{"compound": "Au(001) on LaAlO3(10−14) (rhombohedral perovskite structure)", "method": "ML-r2SCAN+rVV10 with HSE06 band edges", "φ_Bn [eV]": 2.06}
{"compound": "Ba (110) in contact with NaTaO3 (120) (orthorhombic perovskite type)", "method": "ML-r2SCAN+rVV10 with HSE06 band edges", "φ_Bn [eV]": -0.27}
{"compound": "Tl (0001) in contact with Sc2Si2O7 (111) (thortveitite type)", "method": "ML-r2SCAN+rVV10 with HSE06 band edges", "φ_Bn [eV]": 1.82}
{"compound": "Y (0001) in contact with La-terminated La2SiO5 (010) (X1 oxyorthosilicate type)", "method": "ML-r2SCAN+rVV10 with HSE06 band edges", "φ_Bn [eV]": 1.29}
{"compound": "Cu3Au (111) in contact with InTaO4 (010) (wolframite type)", "method": "ML-r2SCAN+rVV10 with HSE06 band edges", "φ_Bn [eV]": 2.10}
{"compound": "Al3Sc (111) in contact with Mg-terminated KMgF3 (001) (cubic perovskite type)", "method": "ML-r2SCAN+rVV10 with HSE06 band edges", "φ_Bn [eV]": 3.83}
{"compound": "In (101) in contact with GeO2 (100) (rutile structure)", "method": "ML-r2SCAN+rVV10 with HSE06 band edges", "φ_Bn [eV]": -0.34}
{"compound": "NiAl (110) in contact with Al2O3 (100) (β-gallia structure)", "method": "ML-r2SCAN+rVV10 with HSE06 band edges", "φ_Bn [eV]": 2.78}
{"compound": "Mg (0001) in contact with NaCl (001) (rock salt type)", "method": "ML-r2SCAN+rVV10 with HSE06 band edges", "φ_Bn [eV]": 2.61}
{"compound": "Cu(111) on TiO2(001) (brookite structure)", "method": "ML-r2SCAN+rVV10 with HSE06 band edges", "φ_Bn [eV]": 0.55}
{"compound": "CuPd (110) in contact with MgWO4 (010) (wolframite type)", "method": "ML-r2SCAN+rVV10 with HSE06 band edges", "φ_Bn [eV]": 1.14}
{"compound": "Ag(001) on SrF2(110) (fluorite structure)", "method": "ML-r2SCAN+rVV10 with HSE06 band edges", "φ_Bn [eV]": 4.03}
{"compound": "Tl (0001) in contact with LiNbO3 (11−20) (lithium niobate type)", "method": "ML-r2SCAN+rVV10 with HSE06 band edges", "φ_Bn [eV]": 0.58}
{"compound": "Pt (111) in contact with PbO (001) (litharge type)", "method": "ML-r2SCAN+rVV10 with HSE06 band edges", "φ_Bn [eV]": 0.94}
{"compound": "V(110) on ZnTiO3(10−14) (ilmenite structure)", "method": "ML-r2SCAN+rVV10 with HSE06 band edges", "φ_Bn [eV]": 0.96}
{"compound": "V (110) in contact with In2O3 (0001) (corundum structure)", "method": "ML-r2SCAN+rVV10 with HSE06 band edges", "φ_Bn [eV]": -0.74}
{"compound": "Au (001) in contact with NaCl (110) (rock salt type)", "method": "ML-r2SCAN+rVV10 with HSE06 band edges", "φ_Bn [eV]": 3.35}
{"compound": "Au (001) in contact with LaScO3 (010) (orthorhombic perovskite type)", "method": "ML-r2SCAN+rVV10 with HSE06 band edges", "φ_Bn [eV]": 3.88}
{"compound": "Ag (111) in contact with BaO (110) (rock salt type)", "method": "ML-r2SCAN+rVV10 with HSE06 band edges", "φ_Bn [eV]": 1.29}
{"compound": "Zn (0001) in contact with GaN (11−20) (wurtzite type)", "method": "ML-r2SCAN+rVV10 with HSE06 band edges", "φ_Bn [eV]": 1.09}
{"compound": "Al(111) on LaAlO3(11−20) (rhombohedral perovskite structure)", "method": "ML-r2SCAN+rVV10 with HSE06 band edges", "φ_Bn [eV]": 1.04}
{"compound": "W(110) on Y2O3(110) (bixbyite structure)", "method": "ML-r2SCAN+rVV10 with HSE06 band edges", "φ_Bn [eV]": 1.78}
{"compound": "Tl (0001) in contact with LaPO4 (001) (monazite type)", "method": "ML-r2SCAN+rVV10 with HSE06 band edges", "φ_Bn [eV]": 2.72}
{"compound": "Mo (110) in contact with Li2CO3 (001) (zabuyelite type)", "method": "ML-r2SCAN+rVV10 with HSE06 band edges", "φ_Bn [eV]": 3.33}